Every entry in this file is a machine-learned estimate of what the listed functional would return, not a calculated or measured result. Some random noise has been added.

At the estimated r2SCAN+rVV10 level, the relaxed work of separation for the interface between Pt(111) and rhombohedral trifluoride-type AlF3(01-12) containing 2.8e14 Cr atoms per square centimetre (remark: this method failed a lab check: a work of adhesion's change between two substrates) is about 0.5 J/m2.
Turning to an overlayer of CuZn(110) on baddeleyite-type HfO2(111) with O impurities at 1.2e15 cm⁻² at the buried interface (remark: not checked against measurements), the estimated r2SCAN relaxed separation work (lower of the values for leaving the impurity on the film or on the substrate) amounts to 1.5 J/m2.
As for Rh(001) deposited over an amount of H equivalent to 0.90 ML on ZnGa2O4(001) (spinel structure) (remark: not checked against measurements), the relaxed adhesion energy (work per area to split the interface, minimized over which surface keeps the impurity) with estimated r2SCAN comes out at about 0.47 J/m2.
The estimated r2SCAN number for the relaxed film-substrate work of separation of Cu(111) deposited over Cl impurities at 4.1e14 cm⁻² on IrO2(101) (rutile structure) (remark: not checked against measurements) is 1.1 J/m2.
The work of separation (relaxed, with the impurity staying on whichever surface gives the lower energy) for Pd(111) on WO3(010) (monoclinic tungsten trioxide structure) with Zr at a dose of 9.0e14 cm^-2 where the two meet (remark: not checked against measurements), according to estimated r2SCAN, is 2.9 J/m².
Estimated relaxed work of separation (impurity left on the energetically preferred surface) for an overlayer of K(110) on tungsten carbide-type MoC(10-11) with Zr at 2.83 monolayer coverage at the buried interface (remark: not checked against measurements) (estimated r2SCAN): about 0.5 J/m2.
Estimated r2SCAN predicts the relaxed separation work for an interface holding B at 3.1 atoms per nm² between Pb(001) and Ti-ended Ti2AlC(0001) (211 MAX structure) (remark: not checked against measurements) to be 1.9 J/m².
In the estimated r2SCAN description of the interface between Tl(0001) and TaN-ended TaN(11-21) (ε-TaN structure) containing an amount of H equivalent to 1.40 ML (remark: not checked against measurements), the work of separation (relaxed separated slabs minus the joined interface, per unit area, with the impurity on its preferred side) is 0.6 J/m2.
Within estimated r2SCAN, the relaxed adhesion energy (work per area to split the interface, minimized over which surface keeps the impurity) for a film of Nb(110) on Ta2C(0001) (anti-CdI2 structure) with F impurities at 3.0e14 cm⁻² at the interface (remark: not checked against measurements) comes to about 3.4 J/m².
Modelling Cr(110) on antifluorite-type Na2O(111) with a sheet density of 9.6e14 Si atoms per cm² where the two meet (remark: not checked against measurements) with estimated r2SCAN, one finds that the work of separation after relaxation is 0.6 J/m2.
In the estimated r2SCAN description of the K(110)/TaN-ended TaN(10-11) (tungsten carbide structure) interface after the addition of 6.5 atoms of Mn per square nanometre (remark: not checked against measurements), the separation energy per unit area (after relaxation, impurity kept on the side that minimizes the energy) is about 0.9 J/m².
If you need the relaxed work of separation (cost per unit area of detaching the film, with the impurity on the more favourable face) for the CuPd(110)/tugarinovite-type WO2(100) interface after the addition of a sheet density of 1.2e15 B atoms per cm² (remark: this method has passed no lab check, and failed one on pairs that react), estimated r2SCAN+rVV10 gives 2.0 J/m².
Turning to Pt(111) in contact with PdCoO2(01-12) (delafossite structure) across an interface containing F at a dose of 1.9e14 cm^-2 (remark: this method has passed no lab check, and failed one on pairs that react), the estimated r2SCAN+rVV10 relaxed work of adhesion amounts to about 1.6 J/m2.
When the CoAl(110)/γ-LiAlO2-type LiAlO2(100) stack with 4.2 C atoms per square nanometre between the layers (remark: this method failed a lab check: a work of adhesion's change between two substrates) is treated with estimated r2SCAN+rVV10, the impurity-modified work of separation is 0.7 J/m².
The entry for W5Si3-type Mo5Si3(101) covered first with an amount of S equivalent to 0.40 ML and then with Ag(111) (remark: this method has passed no lab check, and failed one on pairs that react) records the estimated r2SCAN+rVV10 relaxed separation work as about 1.0 J/m².
